crystal  method  remark  unrelaxed Wad [J/m2]
crystalline ZrAlC2/a-ZrO2 gate stack  ML-DFT (r2SCAN)  a learned potential made the glass  3.5